ML-r²SCAN predicts that the (20-1) surface of MnGa (C2/m) has a γ_surf of 1.25 J m⁻².
ML-r²SCAN predicts that the (1 4 1) surface of Ba1 In2 Nb2 O12 Sr3 (Ibam, orthorhombic) has a γ_surf of 1.29 J m⁻².
ML-r2SCAN+rVV10 gives the (1 1 0) surface of Al1 Cu1 Sc2 (Fm3̄m, cubic) a γ_surf of 1.56 J m⁻².
ML-RPBE gives the (001) surface of Ba4Cd2Ag21B9 (I4/mmm) a γ_surf of 0.47 J m⁻².